AgNO3 in R3m, no. 160, native oxygen interstitial (O_i)
functional: ML-hybrid DFT (HSE06)
remark: further charges may be stable
(0/−1) thermodynamic transition level above the valence band edge: 1.58 eV

SmAgS2 in P43212, no. 96, bismuth incorporated on the sulfur sublattice (Bi_S)
functional: ML-hybrid DFT (HSE06)
remark: further charges may be stable; 4f levels left out
(0/−1) thermodynamic transition level above the valence band edge: 1.15 eV

Ga2S3 in Cc, no. 9, arsenic incorporated on the sulfur sublattice (As_S)
functional: ML-hybrid DFT (HSE06)
remark: further charges may be stable
(0/−1) thermodynamic transition level above the valence band edge: 0.95 eV

SmAsO4 in I41/amd, no. 141, chromium incorporated on the arsenic sublattice (Cr_As)
functional: ML-hybrid DFT (HSE06)
remark: further charges may be stable; 4f levels left out
(0/−1) thermodynamic transition level above the valence band edge: 3.75 eV

wurtz-stannite Cu2MgSiS4, phosphorus incorporated on the silicon sublattice (P_Si)
functional: ML-r2SCAN with HSE06 band edges
remark: further charges may be stable
(0/−1) thermodynamic transition level above the valence band edge: 1.81 eV

Ag3TaS4 in P-43m, Ni on Ta's site
functional: ML-r2SCAN+rVV10 with HSE06 band edges
remark: further charges may be stable
(0/−1) thermodynamic transition level above the valence band edge: 0.99 eV

Sb2TeO2 in R3m, no. 160, oxygen-on-antimony antisite defect (O_Sb)
functional: ML-hybrid DFT (HSE06)
remark: further charges may be stable
(0/−1) thermodynamic transition level above the valence band edge: 0.00 eV

CdAlSbS in R3m, Be on Al's site
functional: ML-r2SCAN+rVV10 with HSE06 band edges
remark: further charges may be stable
(0/−1) thermodynamic transition level above the valence band edge: 0.04 eV

GeSi2N4 in Pnma, no. 62, nitrogen vacancy (V_N)
functional: ML-DD-RSH-CAM
remark: further charges may be stable
(0/−1) thermodynamic transition level above the valence band edge: 4.29 eV

CH10AlFN2O6P2 in Cmcm, no. 63, antimony incorporated on the aluminum sublattice (Sb_Al)
functional: ML-DD-RSH-CAM
remark: further charges may be stable
(0/−1) thermodynamic transition level above the valence band edge: 7.49 eV

K5Rb5Y2Mo4W4O32 in P1, no. 1, yttrium vacancy (V_Y)
functional: ML-r2SCAN with HSE06 band edges
remark: further charges may be stable
(0/−1) thermodynamic transition level above the valence band edge: 1.93 eV

LaTaO4 in P21/c, Ti on Ta's site
functional: ML-DD-RSH-CAM
remark: further charges may be stable
(0/−1) thermodynamic transition level above the valence band edge: 1.80 eV

La2O3 in P-3m1, no. 164, hydrogen incorporated on the lanthanum sublattice (H_La)
functional: ML-PBE0
remark: further charges may be stable
(0/−1) thermodynamic transition level above the valence band edge: 2.64 eV

HgInPSe in R3m, no. 160, mercury-on-indium antisite defect (Hg_In)
functional: ML-hybrid DFT (HSE06)
remark: further charges may be stable
(0/−1) thermodynamic transition level above the valence band edge: 0.04 eV

KMg2InO4 in P2/m, K vacancy
functional: ML-r2SCAN+rVV10 with HSE06 band edges
remark: further charges may be stable
(0/−1) thermodynamic transition level above the valence band edge: 0.93 eV

SrCo2S2 in I41/amd, no. 141, arsenic incorporated on the sulfur sublattice (As_S)
functional: ML-r2SCAN+rVV10 with HSE06 band edges
remark: further charges may be stable
(0/−1) thermodynamic transition level above the valence band edge: 0.89 eV

Cd4ZnTe5 in R3m, no. 160, fluorine incorporated on the tellurium sublattice (F_Te)
functional: ML-hybrid DFT (HSE06)
remark: further charges may be stable
(0/−1) thermodynamic transition level above the valence band edge: 1.21 eV

Tl4SiSe4 in C2/c, no. 15, selenium vacancy (V_Se)
functional: ML-hybrid DFT (HSE06)
remark: further charges may be stable
(0/−1) thermodynamic transition level above the valence band edge: 1.65 eV

Sr3Ga2P4 in Pnnm, no. 58, manganese incorporated on the gallium sublattice (Mn_Ga)
functional: ML-r2SCAN+rVV10 with HSE06 band edges
remark: further charges may be stable
(0/−1) thermodynamic transition level above the valence band edge: 0.43 eV

Sm2Ti2O5S2 in I4/mmm, no. 139, zinc incorporated on the oxygen sublattice (Zn_O)
functional: ML-r2SCAN with HSE06 band edges
remark: further charges may be stable; 4f levels left out
(0/−1) thermodynamic transition level above the valence band edge: 1.69 eV

Ag2ZnSiTe4 in I-4, no. 82, nitrogen incorporated on the tellurium sublattice (N_Te)
functional: ML-DD-RSH-CAM
remark: further charges may be stable
(0/−1) thermodynamic transition level above the valence band edge: 0.02 eV

LiCaGaAsS in R-3m, no. 166, arsenic-on-lithium antisite defect (As_Li)
functional: ML-r2SCAN with HSE06 band edges
remark: further charges may be stable
(0/−1) thermodynamic transition level above the valence band edge: 1.09 eV

Cd2TeS in P3m1, no. 156, nitrogen incorporated on the sulfur sublattice (N_S)
functional: ML-hybrid DFT (HSE06)
remark: further charges may be stable
(0/−1) thermodynamic transition level above the valence band edge: 0.07 eV

CrHg2GaSe4 in I-4, no. 82, mercury vacancy (V_Hg)
functional: ML-r2SCAN+rVV10 with HSE06 band edges
remark: further charges may be stable
(0/−1) thermodynamic transition level above the valence band edge: 0.12 eV

Mg3HgO4 in Cmmm, no. 65, carbon incorporated on the oxygen sublattice (C_O)
functional: ML-hybrid DFT (HSE06)
remark: further charges may be stable
(0/−1) thermodynamic transition level above the valence band edge: 1.76 eV

LiInTe2 in Pna21, Te on In's site
functional: ML-hybrid DFT (HSE06)
remark: further charges may be stable
(0/−1) thermodynamic transition level above the valence band edge: 1.20 eV

LiTaO2 in Aea2, no. 41, lithium vacancy (V_Li)
functional: ML-hybrid DFT (HSE06)
remark: further charges may be stable
(0/−1) thermodynamic transition level above the valence band edge: 0.05 eV

Sr3GaN3 in P63/m, no. 176, lithium incorporated on the strontium sublattice (Li_Sr)
functional: ML-hybrid DFT (HSE06)
remark: further charges may be stable
(0/−1) thermodynamic transition level above the valence band edge: 0.51 eV

Ca2HfSe4 in C2/m, no. 12, cobalt incorporated on the calcium sublattice (Co_Ca)
functional: ML-DD-RSH-CAM
remark: further charges may be stable
(0/−1) thermodynamic transition level above the valence band edge: 1.87 eV

K2UHfN4 in P2/m, no. 10, potassium-on-nitrogen antisite defect (K_N)
functional: ML-r2SCAN with HSE06 band edges
remark: further charges may be stable
(0/−1) thermodynamic transition level above the valence band edge: 1.72 eV

Sc2Se3 in C2/m, no. 12, nitrogen incorporated on the selenium sublattice (N_Se)
functional: ML-hybrid DFT (HSE06)
remark: further charges may be stable
(0/−1) thermodynamic transition level above the valence band edge: 0.00 eV

LaCuTeS in P21/c, no. 14, hydrogen interstitial defect (H_i)
functional: ML-r2SCAN with HSE06 band edges
remark: further charges may be stable
(0/−1) thermodynamic transition level above the valence band edge: 0.50 eV